TaHfO2F2 (Pna21, no. 33) / ML-hybrid DFT (HSE06) / ΔHf: -3.09 eV atom⁻¹
interface between a-Ta0.5Zn0.5O1.07N0.46 and Ge / ML-r2SCAN with hybrid band edges (remark: a learned potential made the glass; this method failed a lab check) / conduction-band offset (insulator minus the semiconductor): 1.51 eV
Zn8Cr7Cu2P7O39 (P3m1, no. 156), for T = 300 K / ML-r2SCAN+U / lattice contribution to thermal conductivity in the isotopically pure limit: 3.5 W/(m K)
amorphous Sr0.7Hf0.3O1.3 on monolayer MoS2 / ML-r2SCAN with hybrid band edges (remark: a learned potential made the glass; this method failed a lab check) / conduction-band offset (insulator minus the semiconductor): 3.43 eV